Estimated by a model fitted to DFT

{"formula": "monoclinic HfO2", "sg": "P21/c", "case": "Ti on Hf's site next to interstitial Na", "xc": "ML-estimated HSE", "binding energy (isolated defects minus complex) for (Ti(Hf)–Naᵢ)²⁺ formed from Ti(Hf)⁺ + Naᵢ⁺ [eV]": 0.31}